Machine-learning estimates, not calculations

- 4H-SiC, I on C's site next to interstitial Be: surrogate HSE06 pair binding energy at total charge +5 -2.1 eV
- beta-Ga2O3 (space group C2/m), nearest-neighbor pair of a Cr interstitial and Mo at a Ga site: ML-HSE06 binding energy for Mo_Ga(+1) + Cr_i(+1) → Mo_Ga–Cr_i(+2) -0.06 eV
- wurtzite ZnO, nearest-neighbor pair of an extra, interstitial Ni atom and substitutional Fe on the Zn sublattice: ML-predicted HSE06 association energy for Fe_Zn(0) + Ni_i(+1) → Fe_Zn–Ni_i(+1) 0.39 eV
- quartz-type GeO2, one As atom in place of a host O atom in the first coordination shell of Ni at an interstitial site: ML-predicted HSE06 pair binding energy (As_O(-1) + Ni_i(0) → As_O–Ni_i(-1)) 0.74 eV
- SiGe, ordered as zinc blende (the real alloy is random), nearest-neighbour pair of S substituting for Si and the Ge_i defect: estimated HSE06 Fermi-level-dependent binding energy at the conduction band's bottom 1.39 eV
- zinc-blende InP (space group F-43m), P on In's site next to interstitial C: ML-estimated HSE06 energy gain upon P_In(0) + C_i(0) → P_In–C_i(0) 2.27 eV
- Hf0.5Zr0.5O2 in hafnia's polar orthorhombic form, with Hf and Zr in alternate (001) planes, S substituting for O beside Ca replacing a Zr atom: ML-predicted HSE06 energy released by the reaction Ca_Zr(-2) + S_O(+2) → Ca_Zr–S_O(0) 1.19 eV
- zinc-blende ZnTe, complex of Be occupying one Zn site and one F atom in place of a host Te atom at nearest-neighbour separation: ML-HSE06 binding energy for E_F pinned at mid-gap 0.18 eV